Surrogate-model predictions

Cmcm ScSi(111) on Pnnm InS(010); ML-estimated r2SCAN+rVV10 (remark: this method failed a lab check: work of separation); work of interfacial separation 1.64 J/m^2
cubic RbCl(100)/cubic LiBr(110); ML-estimated r2SCAN+rVV10; work of interfacial separation 0.25 J/m^2